Q: What does ML-r²SCAN+rVV10 with HSE06 band edges give for ZrS3 monolayer contacted by Ta(110) (remark: this method failed a lab check)?
A: The electron barrier is -0.01 eV.

Q: What does ML-r²SCAN give for Ac4Be7CuP4N16 [Imma]?
A: The formation energy is -1.20 eV per atom.

Q: What does ML-r²SCAN with HSE06 band edges give for a Pd atom occupying a Mg lattice site in MgNb2O6 [Pbcn, No. 60] (in the growth that favours it most) (remark: further charges may be stable)?
A: The formation energy with Fermi level in mid gap is 0.55 eV.

Task: estimate the ML-HSE result for Al2Ge6S11 [Pnc2, No. 30].
Answer: predicted band gap 1.71 eV

Task: estimate the ML-HSEsol result for AlGeAs [R3m].
Answer: static dielectric constant 11.4

Task: estimate the ML-r²SCAN result for a RuZn3/Ge(001) stack.
Answer: interface energy 0.88 J/m²

Task: estimate the ML-r²SCAN result for a (01-11) slab of Cu2Rh [P-3m1, No. 164].
Answer: surface energy 1.77 J/m²

Q: What does ML-r²SCAN give for a ScAs/F-terminated diamond(001) stack?
A: The interface energy is -2.83 J/m².